Properties predicted by machine learning for materials that may not exist (not calculations):

When Sn(100)/monolayer α-In₂Se₃ (octahedral In down) is calculated with ML-r2SCAN+rVV10, the unrelaxed work of separation is 0.46 J/m².
When the (010) surface of ZrIrZn₂ intermetallic (Cmcm) is calculated with ML-r2SCAN, the work function is 3.91 eV.
We ran ML-r2SCAN with HSE06 band edges on a Zn substitutional on Mg in cubic magnesium phosphide (in the growth limit that most favours this defect) (remark: further charges may be stable) and found that its formation energy with Fermi level in mid gap is 0.32 eV.
When amorphous Nb54Ti29Pb17 oxide is calculated with ML-r2SCAN+rVV10 (remark: a learned potential made the glass), the formation energy is -2.83 eV/atom.